{"formula": "Pb0.5Ca0.5SnO3/LaScO3 heterojunction, (001) orientation, at the in-plane lattice constant of SrTiO3", "xc": "an ML model of a dielectric-dependent hybrid+SOC", "remark": "this method failed a lab check", "valence band discontinuity ΔEv (positive if higher in Ca0.5Pb0.5SnO3) [eV]": 0.81}
{"formula": "SrHfO3/SrZr0.5Ti0.5O3 on SrTiO3(001)", "xc": "an ML model of a dielectric-dependent hybrid+SOC", "remark": "this method failed a lab check", "valence band discontinuity ΔEv (positive if higher in SrHfO3) [eV]": -0.18}
{"formula": "SrHfO3/LaScO3 heterojunction, (001) orientation, at the in-plane lattice constant of BiGaO3", "xc": "an ML model of a dielectric-dependent hybrid+SOC", "remark": "this method failed a lab check", "valence band discontinuity ΔEv (positive if higher in SrHfO3) [eV]": -0.53}
{"formula": "SrTiO3/NaNbO3 heterojunction, (001) orientation, at the in-plane lattice constant of KNbO3", "xc": "an ML model of a dielectric-dependent hybrid+SOC", "remark": "this method failed a lab check", "valence band discontinuity ΔEv (positive if higher in SrTiO3) [eV]": 0.18}
{"formula": "β-Al0.5In0.25Ga1.25O3/β-Y1.25Al0.75O3 heterojunction, (−201) orientation, at the in-plane lattice constant of β-Ga2O3", "xc": "an ML model of a dielectric-dependent hybrid+SOC", "remark": "this method failed a lab check", "valence band discontinuity ΔEv (positive if higher in β-Al0.5In0.25Ga1.25O3) [eV]": 0.27}
{"formula": "K0.5Ag0.5SbO3/BiScO3 on KTaO3(001)", "xc": "an ML model of a dielectric-dependent hybrid+SOC", "remark": "this method failed a lab check", "valence band discontinuity ΔEv (positive if higher in K0.5Ag0.5SbO3) [eV]": -0.41}
{"formula": "β-Al0.25In0.25Ga1.5O3/β-Ga1.75In0.25O3 heterojunction, (010) orientation, at the in-plane lattice constant of β-AlIn0.25Ga0.75O3", "xc": "an ML model of a dielectric-dependent hybrid+SOC", "remark": "this method failed a lab check", "valence band discontinuity ΔEv (positive if higher in β-Al0.25In0.25Ga1.5O3) [eV]": 0.05}
{"formula": "PbSn0.75Hf0.25O3/KNb0.75Ta0.25O3 heterojunction, (001) orientation, at the in-plane lattice constant of SrTiO3", "xc": "an ML model of a dielectric-dependent hybrid+SOC", "remark": "this method failed a lab check", "valence band discontinuity ΔEv (positive if higher in PbHf0.25Sn0.75O3) [eV]": 0.75}